Estimates, from a fitted model

Columns: ML-estimated band gap [electronvolts]; ML-estimated formation enthalpy per atom [eV/atom]
ordered AlAgS1.5Se0.5: 3.1 -0.87
Ba0.85Mg0.15AlBO3F2: 7.6 -3.47
SnH5CI2.6Br0.4N2: 1.7 -0.31
Ru0.3W0.7S2: 1.0 -0.65
BaGa1.8Al0.2Te4: 1.4 -0.93
Pb0.05Cd0.95BiClO2: 3.1 -1.32
MoS0.21Se1.79: 1.6 -0.80
CsYS3O8: 5.2 -2.08
BaSrHo2WO8: 3.7 -3.29
MnO2(SIn)2: 2.1 -1.40
La0.03Y0.97TaO4: 5.0 -3.58
CdSnI: 1.7 -0.35
Cd0.09Hg0.91Te: 0.16 -0.19
LaTe0.12Se1.88: 1.1 -1.92
Cs8Cd3Pb2Br18: 3.5 -1.58
Rb3Ta2InS11: 2.2 -1.03
ordered Sn0.5Ge0.5CuSe2: 1.2 -0.32
H6PtBr6O20: 2.6 -0.25
Ba2Ag0.94Cd0.06Si3: 0.26 -0.51
Ga1.88Si0.12O3: 5.1 -2.31
EuCaAsO: 0.9 -2.31
Zn2TeWO7: 4.1 -1.77
Ca0.99Ba0.01O: 6.9 -3.29
LiCdSb: 0.62 -0.44
Cs3Sc2S3Br6: 2.8 -1.85
Mn5.94Ba0.06P4H2O17: 5.3 -2.33
Sm2SrMgO5: 5.1 -3.49
Rb9S24Sc13: 2.8 -2.04
Al3PrS6: 2.9 -1.64
Sr2LaNbO6: 4.0 -3.34
LiMgAsS4: 2.5 -0.90
K2NaGdBr6: 4.6 -2.07